Output of a DFT surrogate for known or invented materials

| compound | space group | method | remark | result |
|---|---|---|---|---|
| BiRhIn | P6_3mc | ML-r2SCAN | - | reflectance (650 nm) 56 % |
| amorphous W46Cu46Ta8 | - | ML-r2SCAN | a learned potential made the glass | mean coordination 13 |
| 4H-CdBr2(0001) [4H polytype] grown on tetragonal CdZnTe2(100) [zincblende (110)] | - | ML-r²SCAN+rVV10 | - | shortest distance across 3.7 Å |
| Rh(001) on Ta2C(01−11) (anti-CdI2 structure) | - | ML-r²SCAN+rVV10 | this method failed a lab check | work of adhesion (at most twice the metal's surface energy) 5 J/m² |